Machine-learning estimates, not calculations

monoclinic HfO2 [P21/c], Mg-on-Hf substitution and Li occupying one Hf site side by side; surrogate HSE06; binding energy with the Fermi level at the host's own trapped hole's level: -0.04 eV
Si [Fd-3m], -1 state of vacancy-assisted Hf on Si sites (with V_Si), diamond-cubic; ML-estimated HSE06; rate-limiting migration barrier: 2.34 eV
4H-SiC, one F atom in an interstitial position in the first coordination shell of one N atom in an interstitial position; ML-predicted HSE06 (remark: shallow levels aren't counted); transition level for -1/-2 relative to the VBM: 2.37 eV
α-Al2O3, nearest-neighbour configuration of the Ge-on-Al substitution and an interstitial Be atom; estimated HSE06 (remark: shallow levels aren't counted); +1/-1 charge-state transition energy above the VBM: 6.31 eV
wurtzite AlN, complex of a single Sr atom replacing Al and Ga at a site normally held by Al at nearest-neighbour separation; ML-estimated HSE06; binding energy (positive if they attract) (Ga_Al(0) + Sr_Al(-1) → Ga_Al–Sr_Al(-1)): -0.03 eV
zinc-blende GaAs [F-43m], nearest-neighbor pair of a Cu_i interstitial and an Al atom occupying a Ga site; ML-HSE06; complex binding energy for total charge -1: 0.11 eV
wurtzite GaN, first-neighbour pair formed by Ca substituting for Ga and Zr occupying one Ga site; ML-HSE06; energy gain upon Ca_Ga(0) + Zr_Ga(+1) → Ca_Ga–Zr_Ga(+1): 0.22 eV
monoclinic ZrO2, complex of a S_O substitution and substitutional strontium on the zirconium sublattice; ML-predicted HSE06; binding energy, neutral complex from neutral partners: 2.78 eV